Formula; Symmetry; Method; Clamped-ion permittivity ε_∞ computed with the r2SCAN functional
cubic LiInTeS; F-43m; ML-r²SCAN; 6.97